Estimates, from a fitted model

For each compound: ML-estimated ionization energy IE [eV]; ML-estimated room-temperature thermal conductivity [W/(m K)]; ML-estimated E_g [electronvolts]; ML-estimated formation enthalpy [eV per atom]; ML-estimated Debye θ [K]
platinum(II) fluoride, 6.5 9 2.64 -1.22 220
V4CsSe8, 4.6 0.9 0.25 -0.91 180
HfRb2I6, 6.1 0.50 2.58 -1.41 110
platinous bromide, 6.5 3.8 1.87 -0.32 120
SnCl0.08I1.92, 5.8 0.57 2.49 -0.51 120
BaTi0.25Zr0.75N2, 3.1 3.1 1.79 -1.50 340
C2ClH2P3Zn, 6.5 2.1 3.08 -0.06 240
ZrS0.42Se1.58, 6.4 5.2 1.24 -1.57 230
Cu1.94Li0.06SnS3 [Cc, #9], 5.5 2.0 1.04 -0.43 280
TeH6NOCl3, 7.3 0.79 3.33 -0.55 200
SnMgO2, 5.3 6.2 2.61 -2.17 360
IBr3, 7.2 0.76 1.80 -0.16 110
ZnBaSeF, 4.8 1.7 2.82 -2.40 250
BaZn1.97Cd0.03P2, 4.6 2.0 0.69 -0.80 310
RbHgC3N3O3, 7.4 1.2 3.97 -0.54 170
Ca2Na8Si3, 2.7 1.2 0.98 -0.22 320
CaRb4H6, 4.2 1.8 4.65 -0.35 230
CH6NSiI3, 5.7 1.2 2.77 -0.37 160
aluminium monosulfide, 6.6 12 2.64 -1.22 320
Ce2Tl3Br9, 5.9 0.50 3.01 -1.67 130
ZrS0.3Se1.7, 6.3 4.4 1.15 -1.55 220